These calculated values have been blurred a little, so none is exact.

Next is the Al0.25Ga0.75As/GaAs(001) heterojunction with an interfacial O_As defect (areal density 1.56 × 10¹⁴ cm⁻²), where approximate HSE06 puts the solute energy within Al0.25Ga0.75As referenced to that within GaAs at about -0.5 eV.
The approximate r²SCAN E_b (> 0 is attractive) for Be_Al′ + Be_Al× → (Be_Al–Be_Al)′ for a defect pair of a Be substitutional on Al and a Be substitutional on Al in AlN is 0.75 eV.
The approximate HSE06 result for the migration energy along [0 0 1] of Co_i diffusion in orthorhombic Si2N2O (q=0, unpaired electrons: 1) is 0.49 eV.
If you need the ΔE_seg (bulk Ge → interface) for Li in an interfacial interstitial site of the Ge-on-Si(111) heterostructure (areal density 1.95 × 10¹⁴ cm⁻²), approximate HSE06 gives about -0.1 eV.
The value we adopt for the approximate r²SCAN (VASP, relaxed) ΔE_seg (bulk reference) of B for Si in plane 4 (site 2, with 4 Si as neighbours) at a contact of amorphous Hf0.50Si0.50 on Si, sample 1 is -0.3 eV.
The approximate r²SCAN value of the E_b (> 0 is attractive) for In_Sn′ + H_i• → (In_Sn–H_i)× for a defect pair of an In substitutional on Sn and H in an interstitial position in rutile SnO2 (P4_2/mnm, no. 136) is 0.5 eV.
We report the approximate r²SCAN interfacial segregation energy relative to bulk InP for a substitutional S impurity (As or P site) at the In0.5Al0.5As/InP(001) interface (areal density 1.43 × 10¹⁴ cm⁻²) as -0.03 eV.
Result for Tc in Ag at 550 K, approximate r²SCAN level, grain boundary segregation free energy: -0.16 eV.
According to approximate HSE06, the E_c − ε(8+/6+) for a defect pair of a F substitutional on O and a N substitutional on O in anatase TiO2 (remark: F_O–N_O(+8) may not be converged; F_O–N_O(+6) has rearranged away from the named sites; F_O–N_O(+6) may not be converged) equals about 2.79 eV.
Approximate r²SCAN | a defect pair of a Ca substitutional on Al and a Ti substitutional on Al in corundum (Al2O3) | ε(0/-) − E_v | about 3.91 eV
Within the approximate r²SCAN approximation, the solute energy relative to the main interface site (substituted for Si, second atomic layer on the Si0.5Ge0.5 side) for Si0.5Ge0.5 on (111) Si with Mg substitution for either Ge or Si at the interface (areal density 1.95 × 10¹⁴ cm⁻²) (remark: the alloy is an ordered stand-in) takes the value -0.01 eV.
We report the approximate r²SCAN E_b (> 0 is attractive) for Ag_Zn′ + Cl_O• → (Ag_Zn–Cl_O)× for a defect pair of an Ag substitutional on Zn and a Cl substitutional on O in ZnO as 0.78 eV.
Modelling Al substituting for Si on the film side of the interface between Si and amorphous Ti0.50Si0.50 (sample 15, site 4, coordinated by 6 Ti and 2 Si) with approximate HSE06+SOC, one finds that the ΔΦ_Bn is -0.14 eV.
For a system consisting of the interface of Si1−xGex (x = 0.25) with Si1−xSnx (x = 0.09375), pseudomorphic on Si0.75Ge0.25(110), the approximate HSE06+SOC hole barrier from Si0.75Ge0.25 into Si0.90625Sn0.09375 is about -0.07 eV.
Entry for a F substitutional on O in zircon (ZrSiO4) (remark: the host may rearrange around F_O(-1)): approximate HSE06 metastable E_c − ε(0/-) = 1.4 eV.
The entry for diffusion of Ag-site vanadium via Ag vacancies in Ag records the approximate r²SCAN energy at the top of the highest solute-atom jump as about 0.75 eV.
[approximate r²SCAN] The interfacial segregation energy relative to bulk GaAs for the Al0.5Ga0.5As/GaAs(001) heterojunction with an interfacial Sb_As defect (areal density 0.78 × 10¹⁴ cm⁻²) is 0.00 eV.
Turning to Si on Hf's site next to a vacancy of Hf in HfSiO4 (I41/amd) (remark: Si_Hf–v_Hf(-4) may not be converged), the approximate HSE06 metastable E_c − ε(3-/4-) amounts to 5.5 eV.
